Estimates, from a fitted model

Columns: ML-estimated enthalpy of formation ΔH_f [eV/at.]; ML-estimated Debye temperature θ_D [K]
AgScS2 -1.4 264
MnZnBO₃F (#174) -2.4 445
Cs₂TaF₆ (cesium tantalum fluoride) -3.3 176
K12La3ErCl24 -2.4 196
PCl₄ -0.76 156
ON₆ 0.54 198
Ir₅Si (iridium silicide) -0.22 318
LiSiGaH₂O₅ -2.2 477
Li₄Tl₂PdO₄ (lithium thallium palladium oxide) -1.4 243
Li₆Ir₄O₁₁ (lithium iridium oxide) -1.5 399
GeBi₄Se₇ -0.32 176
ZrTeO₅ -2.2 513
Na₅Ga₅Ge₂C₃ -0.08 334
CuC3 0.52 491
ErMn2VO6 -2.7 413
Sc₂AsP -1.6 443
Tl2TeH6 0.11 129
NiH₆SO₇ -1.2 465
Cu-V compound Cu₃V₂ (#129) 0.07 395
Rb₆LiTi₃AuI₂₂ -1.1 105
La₂CrSe₃ (lanthanum chromium selenide) -1.8 229
SbO₄ -0.68 333
Co₃F₈ (cobalt fluoride) -2.1 360
SmGe3Pt3 -0.77 230